Estimates for ideal, clean interfaces

Compound & Functional & Remark & W$_{sep}$ [J/m2] \\
\hline
cubic DyNiSb(100) covered by cubic tantalum(100) & estimated r2SCAN+rVV10 & this method failed a lab check: work of separation & 3.14 \\
cubic TbZn(110) covered by hexagonal niobium diboride (10$\bar{1}$1) & estimated r2SCAN+rVV10 & - & 2.87 \\
orthorhombic AlGaN$_2$(010) [wurtzite (10-10)] covered by tetragonal TaRu(101) & estimated r2SCAN+rVV10 & this method failed a lab check: work of separation & 3.16 \\
rhombohedral sodium yttrium sulfide (10$\bar{1}$4) covered by tetragonal Zr$_3$Ge(100) & estimated r2SCAN+rVV10 & this method failed a lab check: work of separation & 1.43 \\
R-3m PdCoO2(0001) on Cmcm ZrSi2(001) & estimated r2SCAN+rVV10 & - & 5.09 \\
orthorhombic Nb$_2$B$_3$(010) covered by cubic ScPt$_3$(110) & estimated r2SCAN+rVV10 & - & 4.73 \\
cubic erbium antimonide (100) covered by cubic potassium(100) & estimated r2SCAN+rVV10 & - & 0.58 \\
gallium(010) coating on cadmium fluoride (111) & estimated r2SCAN+rVV10 & this method failed a lab check: a work of adhesion's change between two substrates & 0.99 \\
cubic platinum diarsenide (100) covered by tetragonal magnesium germanium arsenide (001) & estimated r2SCAN+rVV10 & - & 1.66 \\
orthorhombic strontium pyroniobate (010) covered by cubic HoRh(110) & estimated r2SCAN+rVV10 & this method failed a lab check: work of separation & 1.57 \\
orthorhombic potassium aurate (010) covered by hexagonal YCu$_5$(0001) & estimated r2SCAN+rVV10 & this method failed a lab check: work of separation & 0.34 \\
hexagonal cadmium sulfide (10$\bar{1}$0) covered by tetragonal TaRu(111) & estimated r2SCAN+rVV10 & this method failed a lab check: work of separation & 2.03 \\